Values estimated by a neural network for known or invented materials (not first-principles results)

At the ML-DFT (r2SCAN) level, Y2Mg3Pt4 (space group P21/c) shows an electrical resistivity times electron mean free path (ρ·λ) for transport along the best axis of 20 ×10⁻¹⁶ Ω m².

According to ML-DFT (r2SCAN), Y3NiIn3Si2 (space group P-62m) has an electrical resistivity times electron mean free path (ρ·λ) for transport along the best axis of 20 ×10⁻¹⁶ Ω m².

According to ML-DFT (r2SCAN), Ta3V2Ga3 (space group P63/mcm) has an electrical resistivity times electron mean free path (ρ·λ) for transport along the best axis of 24 ×10⁻¹⁶ Ω m².

According to ML-DFT (r2SCAN), Cu6Si2Ge (space group P-1) has an electrical resistivity times electron mean free path (ρ·λ) for transport along the best axis of 12 ×10⁻¹⁶ Ω m².

At the ML-r2SCAN+rVV10 level, Pd2GeBi6 (space group C2/m) shows an electrical resistivity times electron mean free path (ρ·λ) for transport along the best axis of 18 ×10⁻¹⁶ Ω m².

According to ML-DFT (r2SCAN), Sr2Ca3Sc (space group Cmmm) has an electrical resistivity times electron mean free path (ρ·λ) for transport along the best axis of 30 ×10⁻¹⁶ Ω m².

At the ML-r2SCAN+rVV10 level, Ge3InSb3 (space group R-3) shows an electrical resistivity times electron mean free path (ρ·λ) for transport along the best axis of 31 ×10⁻¹⁶ Ω m².

According to ML-DFT (r2SCAN), Cs2Sr3Ca9U6Hg2Pt9 (space group Amm2) has an electrical resistivity times electron mean free path (ρ·λ) for transport along the best axis of 40 ×10⁻¹⁶ Ω m².

At the ML-DFT (r2SCAN) level, Ru2Re3Ga (space group P4/mmm) shows an electrical resistivity times electron mean free path (ρ·λ) for transport along the best axis of 6.4 ×10⁻¹⁶ Ω m².

At the ML-DFT (r2SCAN) level, BaZn2 (space group Imma) shows an electrical resistivity times electron mean free path (ρ·λ) for transport along the best axis of 19 ×10⁻¹⁶ Ω m².

According to ML-r2SCAN+rVV10, Sr2AlNb (space group R3m) has an electrical resistivity times electron mean free path (ρ·λ) for transport along the best axis of 25 ×10⁻¹⁶ Ω m².

According to ML-DFT (r2SCAN), Zr2AgB3 (space group R-3m) has an electrical resistivity times electron mean free path (ρ·λ) for transport along the best axis of 18 ×10⁻¹⁶ Ω m².

According to ML-DFT (r2SCAN), ScPdFeC2 (space group I-4m2) has an electrical resistivity times electron mean free path (ρ·λ) for transport along the best axis of 14 ×10⁻¹⁶ Ω m².

According to ML-DFT (r2SCAN), Sc3Rh3Ge8 (space group Immm) has an electrical resistivity times electron mean free path (ρ·λ) for transport along the best axis of 20 ×10⁻¹⁶ Ω m².

At the ML-DFT (r2SCAN) level, Hf2WB6 (space group P6/mmm) shows an electrical resistivity times electron mean free path (ρ·λ) for transport along the best axis of 9 ×10⁻¹⁶ Ω m².

At the ML-DFT (r2SCAN) level, Pd5N2 (space group P63cm) shows an electrical resistivity times electron mean free path (ρ·λ) for transport along the best axis of 20 ×10⁻¹⁶ Ω m².